Output of a DFT surrogate for possibly hypothetical materials.

Compound; Symmetry; System; Theory; Phonon thermal conductivity of the isotopically pure crystal [W/(m·K)]
MgVAs2O8; P2/m; at 300 K; ML-r2SCAN+U; 8.1